Formula	Space group	Theory	Result
Y2Sc4NiSn2Te12	C2/m	ML-r2SCAN+rVV10	phonon free energy F_ph(50 K) 20 meV atom⁻¹
AlMg6Zn	#7	ML-r2SCAN	solar-weighted absorptance of an optically thick sample 13 %
Ba2MgPRu5Sn4	#38	ML-r2SCAN	elastic stiffness constant C11 164 GPa
Ac2P2S6Ti	#38	ML-r2SCAN	electron effective mass along c 4 m0
Au6NiPd5	#71	ML-r2SCAN	650 nm reflectance 65 %
Ba2Sr3CaMg2Si4O16	Pm	ML-HSE06	electronic polarisability 35 Å³ per formula unit
GeLi2Zn	#216	ML-r2SCAN + SOC	r2SCAN band gap with spin-orbit coupling 0.2 eV
Sr2ScZn4AgTe7S	P2	ML-r2SCAN+rVV10	estimated minimum direct band gap 1.4 eV
CaNTi4	#15	ML-r2SCAN	elastic stiffness constant C66 45 GPa
CaSe2Sn	#166	ML-r2SCAN+rVV10	volume per atom 27 A^3/atom
As3Cr2Fe3Mo7O27	#1	ML-r2SCAN+U	magnetic moment per atom 0.00 Bohr magnetons per atom
BaPAl2Ge	Imm2	ML-r2SCAN	D(E_F) 0.26 per eV per atom
Al10Ca9Mg3Rh12Sc14	#10	ML-r2SCAN	solar-weighted absorptance of an optically thick sample 43 %
CaCuScTe3	#11	ML-r2SCAN+rVV10	phonon free energy F_ph(100 K) 16 meV atom⁻¹
Te3Tl2	#15	ML-HSE06	optical birefringence 0.67
AcAsO3	P21/c	ML-r2SCAN shifted to the HSE06 gap	E_onset (direct absorption, α = 1/μm) 5.2 eV
ordered Al0.5In0.5Se0.5Te0.5	#160	ML-r2SCAN	crystal density 4.6 g/cc
Ni9Sc2V	#123	ML-r2SCAN	small-sphere absorption in water over the 400–700 nm range 9 μm²/μm³
BaS16Ti12	#8	ML-r2SCAN	D(E_F) 0.44 per eV per atom
Fe4MnZr	#216	ML-r2SCAN	bandgap calculated with spin–orbit coupling (SOC) 0.0 eV
Ge4Hf9Sc3Sr16	#25	ML-r2SCAN	L* value 75
Ca2Ga15In2	#166	ML-r2SCAN	ε″ (interband, 0.5 eV) 184
AlCaCu4	#65	ML-r2SCAN	small-sphere absorption in water over the 400–700 nm range 33 μm²/μm³
MnS5Sr2Th	#20	ML-r2SCAN+rVV10	energy separation to the next valence band of the same spin 0.03 eV